Predictions of a model fitted to DFT (not calculations).

When C16H14S4 in P-1 is calculated with ML-r2SCAN+rVV10 shifted to the HSE06 gap, the onset of direct absorption at 1 per μm is 2.04 eV.

When Mg5Cd5Te4Se4S2 in Cmc21 is calculated with ML-r2SCAN+rVV10 shifted to the HSE06 gap, the onset of direct absorption at 1 per μm is 2.35 eV.

We ran ML-r2SCAN+rVV10 shifted to the HSE06 gap on ThLi$_{2}$Rb$_{11}$Fr$_{3}$S$_{10}$ in No. 1 and found that its onset of direct absorption at 1 per μm is 3.28 eV.

When GaCs$_{3}$As$_{2}$ in No. 15 is calculated with ML-r2SCAN+rVV10 shifted to the HSE06 gap, the onset of direct absorption at 1 per μm is 1.66 eV.

We ran ML-r2SCAN+rVV10 shifted to the HSE06 gap on K$_{3}$FrSe$_{2}$ in No. 26 and found that its onset of direct absorption at 1 per μm is 2.97 eV.

We ran ML-r2SCAN shifted to the HSE06 gap on BaNiSnF6 in P3 and found that its onset of direct absorption at 1 per μm is 5.31 eV.

When CuFeZrMg$_{5}$Br$_{18}$ in No. 166 is calculated with ML-r2SCAN+rVV10 shifted to the HSE06 gap, the onset of direct absorption at 1 per μm is 1.92 eV.

When LiCdInS3 in Cm is calculated with ML-r2SCAN+rVV10 shifted to the HSE06 gap, the onset of direct absorption at 1 per μm is 2.75 eV.

When ZrSn4Se3I24 in Pca21 is calculated with ML-r2SCAN+rVV10 shifted to the HSE06 gap, the onset of direct absorption at 1 per μm is 1.84 eV.

When BaZn$_{2}$C$_{2}$O$_{6}$F$_{2}$ in No. 4 is calculated with ML-r2SCAN shifted to the HSE06 gap, the onset of direct absorption at 1 per μm is 7.01 eV.

We ran ML-r2SCAN shifted to the HSE06 gap on OsTl$_{2}$O$_{2}$F$_{4}$ in No. 12 and found that its onset of direct absorption at 1 per μm is 2.83 eV.

When Ta$_{3}$YS$_{9}$ in No. 12 is calculated with ML-r2SCAN shifted to the HSE06 gap, the onset of direct absorption at 1 per μm is 1.31 eV.